Surrogate-model predictions

| Crystal | Space group | System | Method | Result |
|---|---|---|---|---|
| monoclinic HfO2 | P21/c | potassium at an interstitial site adjacent to an oxygen-site vacancy (K_i–V_O) | ML-HSE06 | pair binding energy for neutral pair from neutral constituents (positive means attraction) 1.4 eV |
| α-quartz SiO2 | - | oxygen interstitial adjacent to copper at an interstitial site (O_i–Cu_i) | estimated HSE06 | pair binding energy for neutral pair from neutral constituents (positive means attraction) 4.77 eV |
| wurtzite GaN | P63mc | nitrogen interstitial adjacent to beryllium at an interstitial site (N_i–Be_i) | estimated HSE06 | pair binding energy for Be_i^{2+} + N_i^{1+} → (Be_i-N_i)^{3+} (positive means attraction) -0.85 eV |
| diamond-cubic Ge | Fd-3m | S on Ge's site next to interstitial Mn | ML-HSE06 | pair binding energy for Fermi level at the valence band maximum (positive means attraction) 0.43 eV |
| diamond cubic Si | Fd-3m | beryllium at an interstitial site adjacent to substitutional carbon (Be_i–C_Si) | estimated HSE06 | pair binding energy for C_Si^{0} + Be_i^{2+} → (C_Si-Be_i)^{2+} (positive means attraction) -0.11 eV |
| bixbyite In2O3 | Ia-3 | S on O's site next to interstitial Co | ML-estimated HSE06 | pair binding energy for S_O^{0} + Co_i^{1+} → (S_O-Co_i)^{1+} (positive means attraction) 0.06 eV |
| C | Fd-3m | Si on C's site next to interstitial C | ML-predicted HSE06 | pair binding energy for Fermi level at the valence band maximum (positive means attraction) 1.29 eV |
| 4H-SiC | - | lutetium-for-carbon substitution adjacent to an arsenic-for-silicon substitution (LuC–AsSi) | surrogate HSE06 | pair binding energy for As_Si^{1+} + Lu_C^{1-} → (As_Si-Lu_C)^{0} (positive means attraction) 1.23 eV |
| beta-Si3N4 | - | hydrogen at an interstitial site adjacent to a potassium-for-silicon substitution (H_i–K_Si) | ML-HSE06 | pair binding energy for K_Si^{3-} + H_i^{1-} → (K_Si-H_i)^{4-} (positive means attraction) -0.84 eV |
| cubic InP | F-43m | indium-site vacancy adjacent to an arsenic-for-indium substitution (VIn–AsIn) | ML-predicted HSE06 | pair binding energy for Fermi level in the middle of the gap (positive means attraction) 1.47 eV |
| monoclinic ZrO2 | P21/c | manganese at an interstitial site adjacent to an yttrium-for-zirconium substitution (Mn_i–Y_Zr) | surrogate HSE06 | pair binding energy for Fermi level in the middle of the gap (positive means attraction) 0.62 eV |
| α-Al2O3 | - | lithium-for-aluminum substitution adjacent to a fluorine-for-oxygen substitution (LiAl–FO) | surrogate HSE06 | pair binding energy for Fermi level at the valence band maximum (positive means attraction) 0.12 eV |
| zincblende GaP | F-43m | zinc-for-gallium substitution adjacent to a lanthanum-for-gallium substitution (ZnGa–LaGa) | ML-estimated HSE06 | pair binding energy for La_Ga^{0} + Zn_Ga^{1-} + h⁺ → (La_Ga-Zn_Ga)^{0} (positive means attraction) 0.2 eV |
| zincblende ZnS | - | beryllium at an interstitial site adjacent to an aluminum-for-zinc substitution (Be_i–Al_Zn) | ML-predicted HSE06 | pair binding energy for Al_Zn^{1+} + Be_i^{2+} → (Al_Zn-Be_i)^{3+} (positive means attraction) -0.97 eV |
| β-Ga2O3 | C2/m | W on Ga's site next to interstitial O | estimated HSE06 | pair binding energy for W_Ga^{1+} + O_i^{2-} → (W_Ga-O_i)^{1-} (positive means attraction) 1.7 eV |
| α-quartz GeO2 | - | tellurium-for-oxygen substitution adjacent to a nitrogen-for-oxygen substitution (TeO–NO) | estimated HSE06 | pair binding energy for N_O^{2+} + Te_O^{2+} → (N_O-Te_O)^{4+} (positive means attraction) 0.52 eV |